According to ML-r²SCAN, AgCd3PS6 (space group Cc) has a r2SCAN electronic dielectric constant of 5.85. According to ML-r2SCAN+rVV10 with HSE06 band edges, 1L-WSSe (S side down) in contact with NiAl(110) (remark: this method failed a lab check) has a barrier height Φ_Bn of 0.56 eV. At the ML-r²SCAN level, Fe5CoGaGe (space group Pmm2) shows an unscreened plasma frequency of 4.92 eV. At the ML-r2SCAN with HSE06 band edges level, AuSn on Ge(110) (remark: this method failed a lab check) shows a barrier height Φ_Bn of 0.68 eV.